intermetallic Ca2Cu12Sn7 (space group P-3) by ML-r2SCAN meta-GGA → predicted band gap 0.00 eV